Estimates, from a fitted model

Columns: ML-estimated zero-frequency dielectric constant; ML-estimated highest Γ-point phonon frequency [meV]; ML-estimated bulk modulus [GPa]
Cd0.77Zn0.23As2 16.5 33.3 48.2
KBaBrF2 7.9 37.3 33.5
CsAlS2 7.4 64.4 21.5
K3Ga0.51Al0.49N2 (space group P42/mnm) 11.5 86.5 43.2
Sr2NiGe2O7 9.1 109 94
Eu2MnNiO6 18.9 78.5 170
SiBi 16.3 52.5 37.9
Pt0.1Cd0.9Cl2 7.9 34.2 24.5
Ca4ErBi3O10 20.2 84.5 67
NbF3O (space group P-421m) 13.7 124 33.9
NiBeO2 10.0 96.7 186
Li3Mg2Al2SbO9 10.7 93.3 125
K0.92Na0.08MnF3 8.4 55.8 65
Li2MgGe4O10 8.7 113 103
Ba3Ag6Sb2Se3S6 13.9 40.7 35.9
Li2CuN9 5.2 253 17.9